Estimates, from a fitted model

Meanwhile, the ML-estimated static dielectric constant of PbRu₀.₀₇Ti₀.₉₃O₃ is 120.
MnNd₂O₄ is characterized by an ML-estimated static dielectric constant of 36.